{"formula": "a-LaSiZrAlOx (La:Si:Zr:Al = 37:30:27:6)", "xc": "ML-r²SCAN with HSE06's shift", "remark": "a learned potential made the glass; this method failed a lab check", "estimated Tauc gap [eV]": 5.64}
{"formula": "Ca2SbI", "sg": "P4/nmm", "xc": "ML-r2SCAN", "bulk modulus [GPa]": 26.6}
{"formula": "BaAg5 (10-10)/BaB2Se6 (001) interface", "xc": "ML-r²SCAN+rVV10 with HSE06 band edges", "remark": "this method failed a lab check", "electron barrier [eV]": 0.92}
{"formula": "K2HgTiS4", "sg": "C2/c", "xc": "ML-r²SCAN+rVV10", "bulk modulus [GPa]": 26.1}
{"formula": "2L-ThSe3", "xc": "ML-r²SCAN+rVV10", "remark": "this method failed a lab check", "work of separation [J/m²]": 0.277}
{"formula": "a-Ti–As–Te–S (10 at.% Ti, 21 at.% As, 49 at.% Te and 20 at.% S)", "xc": "ML-r²SCAN+rVV10", "remark": "a learned potential made the glass", "Young's modulus [GPa]": 21.4}
{"formula": "Pd2LaTe", "sg": "P-6m2", "xc": "ML-r²SCAN+rVV10", "estimated band gap [eV]": 0.00}
{"formula": "ZnSiAs2 (100) with a RbI (100) overlayer", "xc": "ML-r²SCAN+rVV10 with HSE06 band edges", "valence offset (film less substrate) [eV]": -1.09}